Surrogate-model predictions

## β-gallia (C2/m), Ge–I complex (Ge_Ga–I_O)
estimated HSE06 results
complex binding energy (Ge_Ga⁺ + I_O²⁺ ⇌ (Ge_Ga–I_O)³⁺, positive if bound): -1.05 eV

## 4H-carborundum, P–Sb complex (P_Si–Sb_C)
ML-predicted HSE06 results
complex binding energy (P_Si⁺ + Sb_C⁺ ⇌ (P_Si–Sb_C)²⁺, positive if bound): -0.27 eV

## alpha-quartz silicon(IV) oxide, K–O complex (K_Si–O_i)
ML-predicted HSE06 results
complex binding energy (neutral pair from neutral constituents, positive if bound): 3.09 eV

## anatase titanium(IV) oxide, Fe–Te complex (Fe_Ti–Te_O)
estimated HSE06 results
complex binding energy (neutral pair from neutral constituents, positive if bound): 1.1 eV